These calculated values have been blurred a little, so none is exact

We ran approximate HSE06 on a nearest-neighbor pair of an extra, interstitial O atom and substitutional Ge on the Zr sublattice in monoclinic ZrO2 and found that its binding energy of the complex formed via Ge_Zr(0) + O_i(+1) → Ge_Zr–O_i(+1) is 1.25 eV.
When a single Mg atom replacing Hf immediately neighbouring a vacancy on the O sublattice in HfO2 (Pca21) is calculated with approximate HSE06 (remark: the host may rearrange around Mg_Hf–v_O(+2)), the +2/0 thermodynamic level below the CBM is 5.07 eV.
When a Cl atom occupying a C site paired with a Si vacancy in 4H-SiC is calculated with approximate HSE06, the thermodynamic +1/0 level above the valence band is 1.35 eV.
We ran approximate HSE06 on Si in place of one Al atom paired with a Si atom occupying an Al site in theta-Al2O3 and found that its binding energy (positive if they attract) (Si_Al(-1) + Si_Al(-1) → Si_Al–Si_Al(-2)) is 1.21 eV.
When Cl on O moving with a neighbouring V_O carrying total charge +1 in hafnon, HfSiO4 is calculated with approximate r2SCAN (remark: At the highest saddle the closed shell isn't the lowest electronic state), the migration energy (in all three dimensions) is 4.2 eV.
When a beryllium atom occupying an aluminum site next to substitutional beryllium on the aluminum sublattice in zinc-blende AlAs is calculated with approximate HSE06, the transition level above valence band (0/-1) is -0.06 eV.
We ran approximate HSE06 on a complex of substitutional Cl on the Se sublattice and O in place of one Se atom in bulk 2H-WSe2 and found that its binding energy when E_F lies at the conduction band's bottom is 0.4 eV.
When a complex of Li substituting for Ga and Mn at a Ga site in wurtzite GaN is calculated with approximate HSE06, the -1/-2 ionization level above the VBM is 1.44 eV.
We ran approximate HSE06 on the Pt_Si-Sb_Si complex in diamond cubic Si (Fd-3m) and found that its fixed-charge binding energy (q = -1) is 0.79 eV.
We ran approximate r2SCAN on Ag on Ti moving with a neighbouring V_Ti in rock-salt TiC (remark: The search reached its limit of time before it had tried every likely hop, so a lower path is likelier than usual; The C atoms round a vacancy of Ti can bond to each other in many ways, of which a search meets only some) and found that its hopping barrier for long-range diffusion (in all three dimensions) is 5.56 eV.
When the +2 state of the interstitial Hf atom in Cu2O (cuprite) is calculated with approximate r2SCAN (remark: At the lowest form or the saddle a carrier is only weakly bound, and spreads over much of the supercell; The lowest form's or the saddle's largest moves, in the smaller cell and then in HSE06, add up to over 0.8 Å, so HSE06's value is less sure; At the highest saddle the closed shell isn't the lowest electronic state), the energy barrier for diffusion (excluding formation) (in all three dimensions) is 0.64 eV.
When a complex of a B atom occupying a Ga site and a vacancy on the As site in zinc-blende GaAs is calculated with approximate HSE06 (remark: B_Ga–v_As can rearrange into a lower defect; v_As can rearrange into a lower defect), the charge-conserving binding energy for B_Ga(0) + v_As(+3) → B_Ga–v_As(+3) is 0.42 eV.
When a nearest-neighbor pair of hafnium in place of one indium atom and a Ge_In substitution in bixbyite In2O3 is calculated with approximate HSE06, the binding energy (positive if they attract) (between neutral defects) is -0.64 eV.
We ran approximate HSE06 on Mg on C's site next to interstitial C in diamond and found that its thermodynamic -1/-2 level above the valence band is 4.35 eV.
When In substituting Y and migrating via a Y vacancy in charge state -3 in rhombohedral YOF is calculated with approximate HSE06, the migration barrier (within the (0 0 1) plane) is 3.09 eV.
We ran approximate HSE06 on a nearest-neighbor pair of a missing O atom and Ti replacing a Mg atom in rock-salt MgO and found that its transition level below conduction band (+2/+1) is 3.31 eV.
We ran approximate HSE06 on the P_Ge-Si_Ge pair in quartz-type GeO2 and found that its binding energy for P_Ge(+1) + Si_Ge(0) → P_Ge–Si_Ge(+1) is -0.56 eV.
We ran approximate HSE06 on interstitial N next to interstitial N in wurtzite AlN (remark: the host may rearrange around N_i–N_i(-4); N_i–N_i(-4) may not be converged) and found that its -2/-4 ionization level above the VBM is 4.98 eV.
We ran approximate HSE06 on the Be_Ga-V_Ga pair in zinc-blende GaSb and found that its -2/-3 level, VBM-referenced is 0.67 eV.
When the first-neighbour pair formed by Al on the La sublattice and Y at a site normally held by La in hexagonal La2O3 (P-3m1) is calculated with approximate HSE06, the charge-conserving binding energy for Al_La(0) + Y_La(0) → Al_La–Y_La(0) is 0.15 eV.
We ran approximate r2SCAN on La migration by the vacancy mechanism in GaP (F-43m) (zinc-blende, on Ga's site, paired with a vacancy of Ga, charge -3) (remark: The r2SCAN search in 216 sites also met a path whose top is at only about 2.2 eV) and found that its migration barrier (in all three dimensions) is 2.85 eV.
We ran approximate HSE06 on B on Ge's site next to Bi on Ge's site in germanium and found that its E_B (neutral) is 1.67 eV.
When Ag migration by the interstitial mechanism in BAs (F-43m) (zinc-blende, charge +1) is calculated with approximate r2SCAN, the rate-limiting migration barrier (in all three dimensions) is 0.61 eV.
We ran approximate HSE06 on Mg on Al's site next to a vacancy of O in rhombohedral LaAlO3 (R-3c) and found that its binding energy (positive if they attract) (Mg_Al(-1) + v_O(+2) → Mg_Al–v_O(+1)) is 0.15 eV.
We ran approximate HSE06 on one N atom in place of a host S atom and C on the S sublattice on neighbouring sites in bulk 2H-WS2 (remark: C_S–N_S(-2) has its parts in two layers) and found that its fixed-charge binding energy for C_S(-1) + N_S(-1) → C_S–N_S(-2) is -0.32 eV.
We ran approximate HSE06 on substitutional P on the Si sublattice beside P on the Si site in zinc-blende SiGe (an ordered alloy) (remark: P_Si–P_Si(+2) can rearrange into a lower defect; P_Si–P_Si can rearrange into a lower defect; P_Si(+1) can rearrange into a lower defect) and found that its pair binding energy (P_Si(+1) + P_Si(+1) → P_Si–P_Si(+2)) is -0.17 eV.
We ran approximate HSE06 on N substituting for O next to substitutional N on the O site in anatase (TiO2) (remark: a level of N_O–N_O may be missing) and found that its transition level above valence band (+2/-2) is 3.05 eV.
We ran approximate HSE06 on Sr replacing a Hf atom beside a Sr atom occupying a Hf site in HfZrO4 (Pc) (an ordered alloy) (remark: Sr_Hf–Sr_Hf(-4) can rearrange into a lower defect) and found that its binding energy (positive if they attract) (Sr_Hf(-2) + Sr_Hf(-2) → Sr_Hf–Sr_Hf(-4)) is -1.08 eV.
We ran approximate HSE06 on C on the O sublattice and substitutional Fe on the Ga site on neighbouring sites in β-Ga2O3 (C2/m) and found that its complex binding energy with E_F at mid-gap is 0.32 eV.
We ran approximate r2SCAN on Zn interstitial with charge +2 in SnO (tetragonal) and found that its activation energy for migration (within the (0 0 1) plane) is 0.47 eV.
We ran approximate HSE06 on the V_In-H_i pair in crystalline InGaZnO4, with Ga and Zn ordered in rows (remark: the host may rearrange around v_In–H_i(0); the host may rearrange around v_In(0)) and found that its neutral complex dissociation energy is 3.01 eV.
When the Ag_Zn-In_Zn pair in wurtzite ZnO is calculated with approximate HSE06, the transition level above valence band (+1/0) is 0.79 eV.